Rough figures, taken from calculations and perturbed at random

According to approximate HSE06, an O atom at an interstitial site beside a Ge_Si substitution in 4H-SiC has an energy lowering upon pairing, Ge_Si(0) + O_i(-2) → Ge_Si–O_i(-2) of -0.02 eV.